# Neural-network predictions for materials that may not exist (not first-principles results)

Formula & Theory & Density [g/cm3] \\
\hline
amorphous Al72Sb28 oxynitride with 35% N & an ML model of a learned potential & 3.92 \\